These calculated values have been blurred a little, so none is exact

{"formula": "monoclinic hafnium oxide", "case": "Si at the Hf position next to Y at the Hf position", "xc": "approximate DFT-HSE06", "remark": "the host may rearrange around Si_Hf–Y_Hf(+1)", "donor level (+/0) above Ev [eV]": 0.24}
{"formula": "4H-silicon carbide", "sg": "P6₃mc", "case": "B at the Si position next to a H interstitial defect", "xc": "approximate DFT-HSE06", "E_bind (positive = bound) for B_{Si}⁻ + Hᵢ⁰ → (B_{Si}-Hᵢ)⁻ [eV]": 1.75}